Values estimated by a neural network for materials that may not exist (not simulated directly).

Formula & Theory & Remark & Result \\
\hline
film of Si0.6In0.4O1.8 on GaN & ML-r²SCAN with hybrid band edges & a learned potential made the glass; this method failed a lab check & ΔE_c (Si0.6In0.4O1.8 relative to GaN) 0.71 eV \\
film of Ge0.7Ti0.3O1.3 on GaN & ML-r²SCAN with hybrid band edges & a learned potential made the glass; this method failed a lab check & ΔE_c (Ge0.7Ti0.3O1.3 relative to GaN) 1.19 eV \\
film of N0.7Ga0.3O2.2 on 4H-SiC & ML-r²SCAN with hybrid band edges & a learned potential made the glass; this method failed a lab check & ΔE_c (N0.7Ga0.3O2.2 relative to 4H-SiC) 1.61 eV \\
film of Ti0.4Th0.6O2 on GaN & ML-r²SCAN with hybrid band edges & a learned potential made the glass; this method failed a lab check & ΔE_c (Th0.6Ti0.4O2 relative to GaN) 1.35 eV \\